Values estimated by a neural network for materials that may not exist

Task: estimate the ML-r²SCAN result for a-ZrO<sub>2</sub> covered by largely disordered BeIr (remark: a learned potential made the glass).
Answer: unrelaxed work of separation 3.24 J/m²

Q: What does ML-r²SCAN give for a-HfSiO<sub>4</sub> covered by crystalline Ni<sub>3</sub>Ir, with 7 O/nm² at the interface (remark: a learned potential made the glass)?
A: The unrelaxed work of separation is 1.10 J/m².

Q: What does ML-r²SCAN give for a-HfSiO<sub>4</sub> covered by Re<sub>3</sub>Y (remark: a learned potential made the glass)?
A: The unrelaxed work of separation is 2.24 J/m².

Task: estimate the ML-r²SCAN result for a-Al<sub>2</sub>O<sub>3</sub> covered by PdZr (remark: a learned potential made the glass).
Answer: unrelaxed work of separation 2.75 J/m²